Surrogate-model predictions

1. MgAu(110) (Pm3̄m) with an In(001) (I4/mmm) overlayer: estimated r2SCAN+rVV10 ideal work of separation 1.4 J m-2
2. YbIn(100) (Pm3̄m) with a ZrMo₂(110) (Fd3̄m) overlayer: estimated r2SCAN+rVV10 ideal work of separation 3.1 J m-2